| Formula | Symmetry | Case | Functional | Result |
|---|---|---|---|---|
| AlScCF2 | P3m1 | - | ML-r2SCAN meta-GGA | isochoric specific heat at 298 K 0.779 J/(g K) |
| CaO2 (001)/LaYO3 (100) | - | - | ML-r²SCAN+rVV10 with HSE06 band edges | conduction offset (film less substrate) -1.30 eV |
| PbS (111) deposited on InGaN2 (100) [wurtzite (11-20)] | - | - | ML-r²SCAN+rVV10 | shortest distance across 2.37 Å |
| RhBr3 | C2/m, monoclinic | at 300 K | ML-r²SCAN+rVV10 | lattice thermal diffusivity 3.84 mm²/s |
| Al5IrMg | P4/mmm, tetragonal | - | ML-r2SCAN meta-GGA | reflectance (450 nm) 63.5 % |
| Cr5Ta5Zr2B8 | P4/m, tetragonal | - | ML-r2SCAN meta-GGA | reflectance (633 nm) 53.8 % |
| FePd2P6 | C2/m | - | ML-r²SCAN+rVV10 | reflectance (550 nm) 48.1 % |
| Ba2P2S6 | P21/c, monoclinic | - | ML-r²SCAN+rVV10 shifted to the HSE06 gap | predicted onset above band gap 0.157 eV |